Properties predicted by machine learning for possibly hypothetical materials (not first-principles results):

We ran ML-HSE06 on Si3As (space group C2/m, no. 12) and found that its predicted band gap is 1.11 eV. When KNa(NH2)2 (space group Pnma, no. 62) is calculated with ML-HSE06, the predicted band gap is 3.58 eV. When Ba2LaSbO6 (space group C2/m, no. 12) is calculated with ML-HSE06, the predicted band gap is 5.64 eV. We ran ML-HSE06 on BiCu2O2(AsO4) (space group Pnma, no. 62) and found that its predicted band gap is 3.52 eV. When Li3Y6OsO14 (space group P-1, no. 2) is calculated with ML-GW (G0W0@r2SCAN), the predicted band gap is 1.58 eV. When Rb3Ni2PbF9 (space group P-3m1, no. 164) is calculated with ML-HSE06, the predicted band gap is 5.54 eV. When Cr7PCl12 (space group R-3, no. 148) is calculated with ML-HSE06, the predicted band gap is 0.83 eV. When LiAl2(PO4)3 (space group P2_1/c, no. 14) is calculated with ML-HSE06, the predicted band gap is 5.34 eV. We ran ML-HSE06 on KTaGe3O9 (space group P-1, no. 2) and found that its predicted band gap is 5.42 eV. When KGaSe2 (space group I-42d) is calculated with ML-HSE06, the predicted band gap is 2.86 eV. We ran ML-HSE06 on Sr6P2ON (space group C2/m, no. 12) and found that its predicted band gap is 0.00 eV. When MgCdO2 (space group Pna2_1, no. 33) is calculated with ML-HSE06, the predicted band gap is 2.78 eV. We ran ML-HSE06 on AlO(CO3) (space group Ama2, no. 40) and found that its predicted band gap is 5.58 eV. When Pb17BiTi6O36 (space group P1) is calculated with ML-HSE06, the predicted band gap is 1.44 eV. When KAgSO4 (space group P31c) is calculated with ML-HSE06, the predicted band gap is 4.47 eV. When Ba2Al3Re3O17 (space group P1, no. 1) is calculated with ML-HSE06, the predicted band gap is 4.57 eV.